Output of a DFT surrogate for possibly hypothetical materials.

[ML-r2SCAN meta-GGA] ordered Ta0.2Nb0.8C [No. 71], (121) surface: γ_surf = 1.7 J/m^2
[ML-r2SCAN meta-GGA] Ir3Zn [No. 44], (010) surface: γ_surf = 2.3 J/m^2
[ML-r2SCAN meta-GGA] Na2MgO2 [P42/nmc], (001) surface: γ_surf = 0.6 J/m^2
[ML-r2SCAN+rVV10] AlSbSe [R-3m], (01-18) surface: γ_surf = 0.4 J/m^2